Compound & Space group & Case & Functional & Result \\
\hline
ordered Cs$_{0.4}$Rb$_{0.6}$HgAs$_{0.5}$P$_{0.5}$ & Pm & temperature: 300 & ML-r²SCAN & isotopically pure average lattice thermal conductivity at 300 K (r2SCAN, BTE) 0.32 W m-1 K-1 \\
LiIrS2 & P21/m & at 300 K & ML-r²SCAN & isotopically pure lattice thermal conductivity 7 W m-1 K-1 \\
In3AsP2 & Imm2 & at 300 K & ML-r2SCAN+rVV10 & isotopically pure lattice thermal conductivity 39 W m-1 K-1 \\
Ni$_2$PdO$_4$ (nickel palladium oxide) & P-1 & at 300 K & ML-r²SCAN & isotopically pure lattice thermal conductivity 18 W m-1 K-1 \\
FeCoAgF12 & Cm & at 300 K & ML-r2SCAN+U & isotopically pure lattice thermal conductivity 1.4 W m-1 K-1 \\
K$_6$Si$_2$OS$_6$ & P2$_1$/c & - & ML-r²SCAN & isotopically pure average lattice thermal conductivity at 300 K (r2SCAN, BTE) 0.5 W m-1 K-1 \\
Sr$_4$PbSe$_5$ (strontium lead selenide) & I4/m & at 300 K & ML-r2SCAN+rVV10 & isotopically pure lattice thermal conductivity 4 W m-1 K-1 \\
TeSi$_8$As$_7$ & P2/m & temperature: 300 & ML-r²SCAN & isotopically pure average lattice thermal conductivity at 300 K (r2SCAN, BTE) 17 W m-1 K-1 \\